Estimates, from a fitted model

Columns: ML-estimated T_m [kelvin]; ML-estimated thermal conductivity [W/(m K)]; ML-estimated bulk modulus K [GPa]; ML-estimated Debye temperature θ_D [K]; ML-estimated formation enthalpy [eV/atom]
ordered Hf$_{0.75}$Zr$_{0.25}$O$_{2}$ 2788 4.7 188 492 -3.87
C$_{26}$F$_{2}$H$_{26}$N$_{2}$Se$_{3}$ 475 2.4 10.3 242 -0.01
neodymium cerium molybdenum oxide (NdCeMoO$_{6}$) [P2$_{1}$/c, no. 14] 1920 2.0 107 361 -3.12
Gd4Ag3P3S12 1324 0.9 53 241 -1.22
K9La3BI21 754 0.44 12.3 116 -1.54
Ge$_{0.7}$Sn$_{0.3}$ 784 7.8 65 290 0.03
La$_{2}$TeCl$_{10}$ 735 0.55 20.1 178 -1.87
potassium terbium technetium chloride (K$_{6}$TbTc$_{3}$Cl$_{21}$) 794 0.73 17.2 184 -1.70